Estimates, from a fitted model

Columns: ML-estimated band gap [eV]; ML-estimated high-frequency dielectric constant; ML-estimated average volume per atom [Å³]; ML-estimated enthalpy of formation ΔH_f [eV/atom]
TeSn2Br6 | 2.40 4.7 35.1 -0.69
KFe1.75Ni0.25Se3 | 0.50 6.9 25.0 -0.70
Tl2InAlSe4 | 1.59 7.8 27.2 -0.69
P1.96Ta0.04Se3 | 2.18 7.7 26.0 -0.15
Zn2CoReO6 | 1.06 7.9 10.67 -1.63
Ge0.83Sn0.17O2 | 4.31 3.8 10.03 -1.95
Na2MoSeO11 | 3.14 2.9 15.08 -1.03
Mg0.8Zn0.2WS4 (space group P2/c) | 1.75 6.9 21.2 -0.81
Cs2NaSmI6 | 3.52 3.4 45.9 -1.71
Ca2MnOsO6 | 0.52 8 11.61 -2.31
SrHgPSe4 | 2.36 6.5 27.5 -0.82
MgC34O4 | 2.16 4.5 10.65 -0.12
samarium orthoantimonate | 4.13 3.9 13.16 -2.66
Na2W2S5 | 1.13 7.6 20.0 -0.96
TlAl0.85C0.15O2 | 3.49 3.9 16.25 -2.19
Sr0.04Ga6Pb0.96S10 (space group P3_121) | 2.84 5.6 22.6 -0.90
Rb2Cd0.3Zn2.7S4 (space group Ibam) | 3.57 4.2 24.3 -1.17
KEuO2 | 3.50 3.6 16.80 -2.79
Mg0.46Ge0.54Se | 1.64 10 22.7 -0.83
MoSe1.84O0.16 | 1.46 13 19.65 -0.82
Dy3Al0.5Si0.6Sn0.4S7 | 2.44 6.4 21.3 -1.82
AsS0.95Se0.05 | 2.23 7.2 25.0 -0.17
RbInO2 | 3.63 3.7 15.44 -1.82
K4Mg4Si19 | 0.93 13 21.8 -0.09
LiErS2 | 3.59 5.1 20.3 -2.10
NaPPbO4 | 4.42 3.4 13.86 -2.20
MgAl2Se4 | 3.46 5.3 23.8 -1.24
Na2Si3FeHO9 | 3.19 2.6 11.79 -2.55
MnCu2GeTe4 | 0.89 12 27.3 -0.23
Na6SrZn3Sn4S15 | 2.74 4.5 24.4 -1.05
CsAl0.1Gd0.9S2 | 3.55 4.7 29.8 -2.06
LiNb0.22Ta0.78O3 | 4.15 4.7 10.58 -2.91